Estimates for ideal, clean interfaces

Pnma LaGaO3(001) on Pbca ZnAs(010) by ML-estimated r2SCAN+rVV10 => ideal work of separation 1.07 J m-2
AgCoO₂(101̄0) [P6₃/mmc]/SrCN₂(011̄2) [R3̄m] by ML-estimated r2SCAN+rVV10 => ideal work of separation 0.9 J m-2
Fm-3m Ni(110) on I-42d ZnSnSb2(110) by ML-estimated r2SCAN+rVV10 (remark: this method failed a lab check: work of separation) => ideal work of separation 2.9 J m-2
Be(0001) [P6₃/mmc]/La₂O₃(0001) [P3̄m1] by ML-estimated r2SCAN+rVV10 (remark: this method failed a lab check: work of separation) => ideal work of separation 1.36 J m-2
Nb(110) [Im3̄m]/BaTiO₃(210) [P4mm] by ML-estimated r2SCAN+rVV10 (remark: this method failed a lab check: work of separation) => ideal work of separation 2.29 J m-2
F-43m GaP(111)B on R-3 SbI3(0001) by ML-estimated r2SCAN+rVV10 => ideal work of separation 0.37 J m-2
ScSb(100) [Fm3̄m]/NbAu₂(101̄1) [P6/mmm] by ML-estimated r2SCAN+rVV10 => ideal work of separation 2.06 J m-2
ScB₂(101̄1) [P6/mmm]/Ga₂AsP(112) [P4̄m2] [zincblende (110)] by ML-estimated r2SCAN+rVV10 (remark: this method failed a lab check: work of separation) => ideal work of separation 1.69 J m-2
YB₂(101̄1) [P6/mmm]/NaTmS₂(0001) [R3̄m] by ML-estimated r2SCAN+rVV10 (remark: this method failed a lab check: work of separation) => ideal work of separation 0.94 J m-2
Te₂SO₇(010) [Pmn2₁]/SiC(110) [F4̄3m] by ML-estimated r2SCAN+rVV10 => ideal work of separation 1.11 J m-2
InI(001) [Cmcm]/OsSb₂(110) [Pnnm] by ML-estimated r2SCAN+rVV10 => ideal work of separation 0.81 J m-2
La(100) [Fm3̄m]/MgSc₂S₄(100) [Fd3̄m] by ML-estimated r2SCAN+rVV10 (remark: this method failed a lab check: work of separation) => ideal work of separation 2.09 J m-2
Ba₃SnO(110) [Pm3̄m]/B₆P(101̄1) [R3̄m] by ML-estimated r2SCAN+rVV10 (remark: this method failed a lab check: work of separation) => ideal work of separation 1.53 J m-2
TiH₂(112) [I4/mmm]/WSi₂(101) [I4/mmm] by ML-estimated r2SCAN+rVV10 => ideal work of separation 2.5 J m-2
Pa-3 CuS2(110) on Pm-3m BaSnO3(110) by ML-estimated r2SCAN+rVV10 (remark: this method failed a lab check: work of separation) => ideal work of separation 1.44 J m-2
Pb(111) [Fm3̄m]/Zr₅Te₆(101̄0) [P3̄m1] by ML-estimated r2SCAN+rVV10 => ideal work of separation 0.82 J m-2